Estimates from a network trained on simulations for materials that may not exist

When amorphous Si57In27La16 oxide is calculated with ML-r²SCAN (remark: a learned potential made the glass), the static dielectric constant ε0 is 10. We ran ML-r²SCAN+rVV10 on amorphous Ti11Na8As9Se72 (remark: a learned potential made the glass) and found that its modulus of elasticity is 19 GPa. We ran ML-r²SCAN+rVV10 with HSE06 band edges on the PdBi2–1L MoSi2N4 interface (remark: this method failed a lab check) and found that its n-type barrier height is 0.2 eV. We ran an ML model of the study of a defect (r²SCAN, against HSE06's band edges, with one trapped carrier's self-interaction removed) on a substitutional Mg impurity at the Al site (Mg_Al) in Al2BeP4Sn (I-4) (remark: further charges may be stable) and found that its defect formation energy at mid-gap under the most favorable growth conditions is 0.7 eV.